Estimated by a model fitted to DFT

[estimated HSE06] ZnO [P63mc], strontium migration by the vacancy mechanism, wurtzite, on Zn's site, paired with a vacancy of Zn, charge -2: diffusion barrier = 1.51 eV
[ML-estimated r2SCAN] ZnS [F-43m], interstitial Ti diffusion, zinc-blende, charge +1: migration energy = 1.36 eV
[ML-HSE06] SnO2 [P42/mnm], Mn atom at an interstitial site, q = +1, rutile: migration barrier = 0.46 eV
[estimated r²SCAN] bixbyite yttrium oxide, interstitial vanadium diffusion, q=+3: migration barrier = 1.69 eV
[ML-estimated HSE06] WS2, Hf interstitial in charge state +2, bulk 2H: migration barrier = 1.75 eV
[ML-HSE06] GeO2, Mn interstitial with charge +2, rutile: rate-limiting migration barrier = 0.77 eV
[surrogate r2SCAN] diamond, Sr on interstitial sites [+2]: activation energy for migration = 2.66 eV
[estimated HSE06] tetragonal ZrO2, Hf(i)^+2: energy barrier for diffusion (excluding formation) = 2.07 eV
[ML-r2SCAN] zinc-blende ZnTe, +3 state of mobile interstitial Co: migration barrier = 0.76 eV
[ML-estimated r2SCAN] TiC [Fm-3m], vacancy-assisted Au on C sites (with V_C), rock-salt: migration energy = 4.73 eV
[ML-estimated HSE06] zinc-blende GaSb, Sn on Ga moving with a neighbouring V_Ga in charge state +2: activation energy for migration = 1.98 eV
[ML-predicted r2SCAN] GaN [P63mc], W migration by the interstitial mechanism, wurtzite, charge +1: migration barrier = 1.15 eV
[ML-estimated r2SCAN] In2O3 [Ia-3], diffusing Fe interstitials with charge 0, bixbyite: rate-limiting migration barrier = 0.85 eV
[surrogate HSE06] CaF2 [Fm-3m], S(i) with charge +2, fluorite-type: long-range migration barrier = 1.5 eV
[ML-r2SCAN] β-Ga2O3, diffusing Te interstitials carrying total charge -2: activation energy for migration = 1 eV
[ML-predicted r2SCAN] hcp Co, K_Co bound to a nearest-neighbour Co vacancy: kinetic barrier to long-range diffusion = 1.51 eV